Machine-learning estimates, not calculations

* P212121 Ag2GeO3(001) on P43212 ZnP2(001): ML-r²SCAN+rVV10 W_sep 1.34 J m⁻²
* chromium aluminum carbide (10-10)/Pd2B(010): ML-r²SCAN+rVV10 W_sep 2.39 J m⁻²
* FeAl6(100)/tantalum arsenide (001): ML-r²SCAN+rVV10 W_sep 3.93 J m⁻²
* yttrium tantalate (010)/Sr3P4(010): ML-r²SCAN+rVV10 W_sep 0.92 J m⁻²
* LuPd(110)/ditungsten carbide (010): ML-r²SCAN+rVV10 W_sep 3.62 J m⁻²
* CuAu3(100)/NdHg(100): ML-r²SCAN+rVV10 W_sep 3.08 J m⁻²
* Ti3AlN(100)/LaAsTe(100): ML-r²SCAN+rVV10 (remark: this method failed a lab check: work of separation) W_sep 2.11 J m⁻²
* P42/nmc HgI2(001) on Pm-3m SrTiO3(100): ML-r²SCAN+rVV10 W_sep 0.4 J m⁻²
* palladium(100)/trimolybdenum silicide (100): ML-r²SCAN+rVV10 W_sep 4.47 J m⁻²
* hafnium disilicide (010)/aluminum arsenide (100): ML-r²SCAN+rVV10 (remark: this method failed a lab check: work of separation) W_sep 2.34 J m⁻²
* cerium(111) on a hafnium carbide (110) (rock salt structure) substrate: ML-r²SCAN+rVV10 (remark: this method has passed no lab check, and failed one on pairs that react) W_sep 4.09 J m⁻²
* FeNi3(110)/hafnium(10-11): ML-r²SCAN+rVV10 W_sep 4.52 J m⁻²
* zirconium tritelluride (001)/TaRu(111): ML-r²SCAN+rVV10 W_sep 2.12 J m⁻²
* Imma BaAg2(011) on Pnma CaH2(011): ML-r²SCAN+rVV10 (remark: this method failed a lab check: work of separation) W_sep 0.95 J m⁻²
* Ti2AlC(0001)/ScPt(111): ML-r²SCAN+rVV10 W_sep 3.73 J m⁻²
* hexagonal yttrium disilicide (10-10)/silver oxide (110): ML-r²SCAN+rVV10 (remark: this method failed a lab check: work of separation) W_sep 2.54 J m⁻²
* Immm Nb3B4(001) on Pnnm NiSb2(101): ML-r²SCAN+rVV10 W_sep 2.85 J m⁻²
* iridium(001) on a ceria(110) (fluorite structure) substrate: ML-r²SCAN+rVV10 (remark: this method failed a lab check: a work of adhesion's change between two substrates) W_sep 2.07 J m⁻²
* palladium(100)/titanium(0001): ML-r²SCAN+rVV10 W_sep 5.75 J m⁻²
* manganese phosphorus trisulfide (001)/Cu2CdSiTe4(103): ML-r²SCAN+rVV10 W_sep 0.2 J m⁻²
* platinum(100)/ZrW2(111): ML-r²SCAN+rVV10 W_sep 6.67 J m⁻²
* Fddd TiSi2(010) on Pbcm PbO(100): ML-r²SCAN+rVV10 (remark: this method failed a lab check: work of separation) W_sep 0.52 J m⁻²
* LaZn5(10-10)/lanthanum dihydride (110): ML-r²SCAN+rVV10 W_sep 1.86 J m⁻²
* scandium monoselenide (100)/BaCu2S2(001): ML-r²SCAN+rVV10 (remark: this method failed a lab check: work of separation) W_sep 1.08 J m⁻²
* C2/m Ti8Se3(001) on I-42d CuGaSe2(110): ML-r²SCAN+rVV10 (remark: this method failed a lab check: work of separation) W_sep 2.01 J m⁻²
* Sc5Si3(10-10)/copper aluminum disulfide (101): ML-r²SCAN+rVV10 (remark: this method failed a lab check: work of separation) W_sep 2.05 J m⁻²
* manganese antimonide (10-10)/strontium fluoride (110): ML-r²SCAN+rVV10 (remark: this method failed a lab check: work of separation) W_sep 0.4 J m⁻²
* palladium disulfide (001)/gallium phosphide (110): ML-r²SCAN+rVV10 W_sep 0.33 J m⁻²
* Ce(111) on Si-ended V3Si(111) (A15 structure): ML-r²SCAN+rVV10 (remark: this method has passed no lab check, and failed one on pairs that react) W_sep 3.17 J m⁻²
* rhombohedral copper aluminum oxide (01-12)/chromium nitride (100): ML-r²SCAN+rVV10 W_sep 2.69 J m⁻²
* Pm-3m PdCu3(110) on Imma BaAg2(011): ML-r²SCAN+rVV10 W_sep 2.13 J m⁻²
* zinc thioaluminate (110)/barium stannate (110): ML-r²SCAN+rVV10 W_sep 1.41 J m⁻²